Machine-learning estimates, not calculations

P-3m1 Ni2In3(0001) on Cmc21 Ag5SbS4(110)
functional: estimated r2SCAN+rVV10
remark: this method failed a lab check: work of separation
W_sep: 1.3 J/m2

Pm-3m ErMg(111) on P213 PtAl(111)
functional: estimated r2SCAN+rVV10
W_sep: 3.6 J/m2

Pm3̄m PaIr₃(111)/Cm ScAl₃N₄(010) [wurtzite (11-20)] junction
functional: estimated r2SCAN+rVV10
remark: this method failed a lab check: work of separation
W_sep: 2.5 J/m2

Pm3̄m PrHg(110)/P3̄m1 Ta₂C(0001) junction
functional: estimated r2SCAN+rVV10
W_sep: 2.8 J/m2

rutile-structured OsO₂(101)/Hf(0001) interface
functional: estimated r2SCAN+rVV10
remark: this method has passed no lab check, and failed one on pairs that react
W_sep: 5.5 J/m2

I4/mcm Ta2B(001) on I-42m Cu2ZnGeSe4(001)
functional: estimated r2SCAN+rVV10
remark: this method failed a lab check: work of separation
W_sep: 2.6 J/m2

pseudobrookite-structured Ta₃N₅(011)/Ce(001) interface
functional: estimated r2SCAN+rVV10
remark: this method failed its lab check
W_sep: 3 J/m2

F-43m SiGe(110) on F-43m TbNiSb(110)
functional: estimated r2SCAN+rVV10
W_sep: 2 J/m2